Neural-network predictions for real and hypothetical materials (not calculations):

Crystal & Symmetry & Functional & Result \\
\hline
YPO$_{4}$ & I4$_{1}$/amd, tetragonal & ML-r²SCAN & mean longitudinal polar phonon 71.2 meV \\
Tl$_{3}$SBr$_{7}$ & P$\bar{3}$, trigonal & ML-r²SCAN+rVV10 shifted to the HSE06 gap & refractive index at 589 nm (across c) 2.64 \\
SrMn$_{4}$(AsO$_{4}$)$_{6}$ & R$\bar{3}$, rhombohedral & ML-r²SCAN & vibrational free energy (298 K) 53 meV/atom \\
Ba$_{3}$Nb$_{2}$Po$_{4}$Te$_{4}$ & Pna2$_{1}$, orthorhombic & ML-r²SCAN+rVV10 shifted to the HSE06 gap & onset of direct absorption at 1 per μm 1.31 eV \\